{"compound": "La6NiSb2", "space_group": "P-62m", "system": "(20-21) face", "method": "ML-RPBE", "RPBE-calculated carbon adsorption energy ΔE_C* [eV]": 1.40}
{"compound": "Nd5Mn2As4P", "space_group": "R3m", "method": "ML-DFT (r2SCAN)", "bulk modulus B [GPa]": 75}